Estimated by a model fitted to DFT

compound; theory; remark; result
Im-3m tantalum(110) on top of R-3 CaSnF6(01-12); ML-r²SCAN+rVV10; this method failed a lab check: work of separation; work of separation (WoS) 1.59 J m-2
P-62m TaN(10-10) on Fm-3m AgBr(110); ML-r²SCAN+rVV10; this method failed a lab check: work of separation; work of separation (WoS) 1.98 J m-2
Fm-3m gold(100) on top of P42/mnm CoGa3(001); ML-r²SCAN+rVV10; -; work of separation (WoS) 2.68 J m-2
Fddd RuAl2(001) on top of Pnma tin monosulfide (100); ML-r²SCAN+rVV10; -; work of separation (WoS) 1.07 J m-2
Pm-3m YbHg(110) on top of Pm-3m CuAu3(100); ML-r²SCAN+rVV10; -; work of separation (WoS) 2.65 J m-2
R-3m PtCoO2(0001) on top of P63mc zinc oxide (10-10); ML-r²SCAN+rVV10; this method failed a lab check: work of separation; work of separation (WoS) 2.78 J m-2
F-43m aluminum phosphide (110) on top of P4mm barium titanate (110); ML-r²SCAN+rVV10; -; work of separation (WoS) 1.79 J m-2
cerium(001)–strontium fluoride (111) interface; ML-r²SCAN+rVV10; this method failed a lab check: a work of adhesion's change between two substrates; interfacial cleavage energy 0.71 J m-2
I41/amd Mo2N(001) on Fm-3m La(110); ML-r²SCAN+rVV10; -; work of separation (WoS) 2.62 J m-2
Fd-3m LuIr2(100) on P63/mcm Ti5Si3(10-10); ML-r²SCAN+rVV10; -; work of separation (WoS) 4.53 J m-2
P6222 niobium disilicide (10-10) on top of Pnma antimony selenide (100); ML-r²SCAN+rVV10; this method failed a lab check: work of separation; work of separation (WoS) 1.6 J m-2
P63/mmc samarium(0001) on top of P63/mmc AuSn(10-11); ML-r²SCAN+rVV10; -; work of separation (WoS) 2.71 J m-2
Pm-3m TmTl(100) on top of Fm-3m lead selenide (100); ML-r²SCAN+rVV10; this method failed a lab check: work of separation; work of separation (WoS) 1.87 J m-2
Fm-3m zirconia(111) on top of R-3 chromium tribromide (0001); ML-r²SCAN+rVV10; -; work of separation (WoS) 0.33 J m-2
Cmce P(010) on Fm-3m PbTe(110); ML-r²SCAN+rVV10; -; work of separation (WoS) 0.39 J m-2
P42/mnm germanium dioxide (110) on top of F-43m gallium antimonide (110); ML-r²SCAN+rVV10; -; work of separation (WoS) 0.9 J m-2
P-3m1 titanium diselenide (0001) on top of R-3c neodymium aluminate (0001); ML-r²SCAN+rVV10; this method failed a lab check: work of separation; work of separation (WoS) 0.43 J m-2
I-42d CuInSe2(103) on P63/mmc LiNbO2(0001); ML-r²SCAN+rVV10; -; work of separation (WoS) 0.87 J m-2
Fm-3m Co2MnSi(111) on Pnma BaSi2O5(100); ML-r²SCAN+rVV10; this method failed a lab check: work of separation; work of separation (WoS) 0.47 J m-2
Fm-3m nickel(110) on top of P213 PtAl(100); ML-r²SCAN+rVV10; -; work of separation (WoS) 3.56 J m-2
Pm-3m Ti3AlN(100) on top of P4/nmm SmSF(001); ML-r²SCAN+rVV10; this method failed a lab check: work of separation; work of separation (WoS) 1.8 J m-2
niobium(110)–Ti-terminated pentatitanium trisilicide (10−11) interface; ML-r²SCAN+rVV10; this method has passed no lab check, and failed one on pairs that react; interfacial cleavage energy 4 J m-2
Fm-3m sodium bromide (110) on top of P3m1 CuScS2(11-20); ML-r²SCAN+rVV10; -; work of separation (WoS) 0.51 J m-2
R-3m bismuth telluride (0001) on top of C2/c CaGa4O7(20-1); ML-r²SCAN+rVV10; -; work of separation (WoS) 0.32 J m-2
thallium(0001)–ZrO2-terminated barium zirconate (001) interface; ML-r²SCAN+rVV10; this method failed a lab check: a work of adhesion's change between two substrates; interfacial cleavage energy 0.59 J m-2
P63/mmc V2GaC(10-10) on Im-3m Cs(110); ML-r²SCAN+rVV10; -; work of separation (WoS) 0.75 J m-2
C2/m Ni3Sn4(001) on top of R-3m PtCoO2(0001); ML-r²SCAN+rVV10; -; work of separation (WoS) 4.43 J m-2
P63/mmc samarium(0001) on top of Pnma platinum monogermanide (001); ML-r²SCAN+rVV10; -; work of separation (WoS) 3.24 J m-2
Cmcm Y3Ge4(001) on top of Immm Rb2PtS2(011); ML-r²SCAN+rVV10; this method failed a lab check: work of separation; work of separation (WoS) 0.59 J m-2
Cmcm zirconium digermanide (021) on top of I4/mmm bismuth oxytelluride (103); ML-r²SCAN+rVV10; this method failed a lab check: work of separation; work of separation (WoS) 1.29 J m-2
Pnma AlO2H(100) on top of I4/mmm Na2HgO2(110); ML-r²SCAN+rVV10; -; work of separation (WoS) 0.55 J m-2
I41/amd gadolinium vanadate (100) on top of P-3m1 thulium oxysulfide (0001); ML-r²SCAN+rVV10; -; work of separation (WoS) 1.17 J m-2